Estimates, from a fitted model

# ML-estimated fundamental gap [eV]; ML-estimated volume per atom [Å³/atom]
NaSbS$_2$O$_8$ = 4.60 13.61
ZnAg$_4$Se$_3$ = 0.90 21.5
Er0.7Fe0.3SeF = 1.59 18.47
CaScSi4N6.95O0.05 (space group P63mc) = 4.73 10.82
hexagonal NiGaNd$_3$O$_7$ (space group P6$_3$) = 3.35 13.23
Cd$_{0.8}$Ga$_{1.575}$In$_{0.525}$Ag$_{0.1}$Te$_4$ = 1.33 32.0
Rb$_{1.2}$K$_{0.8}$Sn$_2$Hg$_3$S$_8$ = 2.44 27.5
Cs2ZnSe2 = 3.50 36.2
Fe$_{0.8}$Ba$_{0.2}$V$_2$O$_4$ = 0.92 10.81
Ca3Ta2S8 = 1.70 21.6
orthorhombic SeSn$_4$Br$_6$ (space group Imm2) = 2.46 30.4
Ca$_2$Ni$_{0.6}$Co$_{0.4}$OsO$_6$ = 0.41 11.28
La$_{0.16}$Ti$_{1.84}$O$_{2.28}$N$_{0.66}$ = 0.33 10.69
Ca2Mg0.8Zn0.2N2 = 2.26 16.35
Cu2Sn0.15Si0.85S3 = 2.04 18.18
V$_2$N$_{0.15}$O$_{2.85}$ = 0.47 10.01